| Formula | Symmetry | System | Method | Remark | Result |
|---|---|---|---|---|---|
| Rb2TeO3 | P-3 | O vacancy | ML-hybrid DFT (HSE06) | further charges may be stable | transition level above valence band (+1/0) 1.99 eV |
| Ca$_2$Hf$_2$V$_3$C$_2$N$_2$ | P4mm, #99 | - | ML-DFT (r2SCAN) | - | bulk modulus 133 GPa |
| BeCd2S3 | Cc | S on Be's site | ML-r²SCAN+rVV10 with HSE06 band edges | further charges may be stable | transition level above valence band (+1/0) 0.93 eV |
| TiAuC | P-3m1, #164 | - | ML-DFT (r2SCAN) | - | predicted band gap 0.00 eV |
| Sc$_3$O$_5$ | P-6m2, #187 | - | ML-hybrid DFT (HSE06) | - | electronic permittivity 4.40 |
| glassy AlYSiTiO$_x$ (Al:Y:Si:Ti = 64:29:4:3) | - | - | an ML model of a learned potential | - | density 3.67 g/cm³ |
| Li4Ti6Ni4O21 | C2/m | - | ML-r²SCANh | - | electronic permittivity 5.67 |
| SnTi$_4$Se$_8$ | C2, #5 | - | ML-r²SCAN, quasi-harmonic to first order | - | mean linear thermal expansion at 300 K by r2SCAN 15.5 10⁻⁶/K |
| Bi2NiCoGa6 | P21/c | - | ML-r²SCAN+U | - | predicted band gap 0.00 eV |
| Mg$_2$Ge$_3$Bi$_4$P$_6$Au$_3$ | P1, #1 | - | ML-r²SCAN+rVV10 | - | predicted band gap 0.00 eV |
| RbSr$_2$AsI$_2$(0001) surface | P-3m1, #164 | - | ML-DFT (r2SCAN) | - | ionization potential 3.11 eV |
| glassy SiC (atomic ratio Si:C = 62:38, mass density 2.310 g cm⁻³) | - | - | ML-r²SCAN+rVV10 | a learned potential made the glass | formation energy 0.33 eV/atom |